Cd in P63/mmc, Al as a dilute alloying solute | ML-r2SCAN+rVV10 | enthalpy of solution from the pure element: 0.48 eV
largely disordered PbTa on amorphous HfO2 with 7 O/nm² between them | ML-DFT-r2SCAN (remark: a learned potential made the glass; this method failed a lab check) | effective workfunction Φ_eff: 4.33 eV
orthorhombic LiC(101)/hexagonal GaN(11-20) junction | ML-r2SCAN+rVV10 (remark: this method failed a lab check) | W_sep: 1.15 J m⁻²
film of kesterite-type Cu2ZnGeTe4(001) on chalcopyrite CuAlTe2(110) | ML-r2SCAN+rVV10 with HSE06 band edges | valence band offset of Cu2ZnGeTe4 with respect to CuAlTe2: 0.26 eV
InGaAs (In fraction 0.25)/AlGaAs (Al fraction 0.1875) heterojunction, coherently strained to (001)-oriented GaP | ML-HSE06+SOC (remark: this method failed a lab check) | valence band offset of In0.25Ga0.75As with respect to Al0.1875Ga0.8125As: 0.23 eV
AlGaAs (Al fraction 0.8125)/AlGaAs (Al fraction 0.25) heterojunction, coherently strained to (001)-oriented GaAs | ML-HSE06+SOC (remark: this method failed a lab check) | valence band offset of Al0.8125Ga0.1875As with respect to Al0.25Ga0.75As: -0.33 eV
RbAu2 in Fd-3m | ML-PBEsol+SOC | resistivity ρ at 300 K: 26.0 uOhm cm
GaAsSb (Sb fraction 0.9375)/InGaAs (In fraction 0.9375) heterojunction, coherently strained to (001)-oriented In0.125Al0.875Sb | ML-HSE06+SOC (remark: this method failed a lab check) | conduction band offset of In0.9375Ga0.0625As with respect to GaAs0.0625Sb0.9375: -0.70 eV
KBa3PbBi in Pmc21 | ML-r2SCAN+rVV10 | E_form: -0.80 eV per atom
Hf8ScMn2Sn6Pt14 (001) in C2/m | ML-DFT-r2SCAN | surface energy σ: 1.46 J m⁻²
Mg2Sc2Se5 in Fdd2 | ML-r2SCAN+rVV10 | electron band mass: 0.71 m_0
ZnIn2TeSe3 in P1, interstitial Ag, in the growth that favours it most | ML-r2SCAN+rVV10 with HSE06 band edges (remark: further charges may be stable) | defect formation energy E^f for a mid-gap Fermi level: 0.66 eV